Neural-network predictions for known or invented materials:

Calculations on Nb$_8$Al$_3$Mo$_3$Pd$_2$ (Fmm2, no. 42) with ML-r²SCAN yield a root-mean-square Fermi velocity of 2.9 ×10⁵ m/s.

With ML-r²SCAN, we obtain for Y2Na3Si (Pmm2) a root-mean-square Fermi velocity of 3.3 ×10⁵ m/s.

Calculations on Y8Ti3Te4S (R-3m) with ML-r2SCAN+rVV10 yield a root-mean-square Fermi velocity of 2.1 ×10⁵ m/s.

Calculations on Sr$_2$MgBiO$_6$ (I4/m, no. 87) with ML-r²SCAN yield a root-mean-square Fermi velocity of 1.6 ×10⁵ m/s.

Calculations on Tb$_6$ZnSi$_2$ (Immm, no. 71) with ML-r²SCAN yield a root-mean-square Fermi velocity of 1.9 ×10⁵ m/s.

With ML-r²SCAN, we obtain for Ta$_3$Zn$_{10}$Ni$_5$Ir$_4$ (P-1, no. 2) a root-mean-square Fermi velocity of 3.1 ×10⁵ m/s.

Calculations on Zn$_2$SnRuPtRh$_3$ (Pmc2$_1$, no. 26) with ML-r²SCAN yield a root-mean-square Fermi velocity of 3.3 ×10⁵ m/s.

With ML-r²SCAN, we obtain for W$_2$Ni$_3$Ir$_4$ (C2/m, no. 12) a root-mean-square Fermi velocity of 2.9 ×10⁵ m/s.

Calculations on Zr$_5$Ge$_2$Te$_2$ (Cmce, no. 64) with ML-r²SCAN yield a root-mean-square Fermi velocity of 2.3 ×10⁵ m/s.

With ML-r²SCAN, we obtain for LaCo$_8$ (I4/mmm, no. 139) a root-mean-square Fermi velocity of 3.1 ×10⁵ m/s.

With ML-r²SCAN, we obtain for Ba3Sr3AuZn2 (P1) a root-mean-square Fermi velocity of 2.3 ×10⁵ m/s.

Calculations on La$_3$HfSc$_3$Nb$_9$ (F-43m, no. 216) with ML-r²SCAN yield a root-mean-square Fermi velocity of 2.2 ×10⁵ m/s.

With ML-r²SCAN, we obtain for CuSn$_2$Sb$_3$ (Cc, no. 9) a root-mean-square Fermi velocity of 3.9 ×10⁵ m/s.

Calculations on Rh$_3$Ga$_7$ (Im-3m, no. 229) with ML-r²SCAN yield a root-mean-square Fermi velocity of 5.4 ×10⁵ m/s.

Calculations on Ti$_5$V$_9$Cu$_5$Si$_2$ (Cm, no. 8) with ML-r²SCAN yield a root-mean-square Fermi velocity of 1.5 ×10⁵ m/s.

Calculations on Ti$_6$Be$_7$Cr$_7$Fe$_{15}$Pd (P-31m, no. 162) with ML-r²SCAN yield a root-mean-square Fermi velocity of 1.8 ×10⁵ m/s.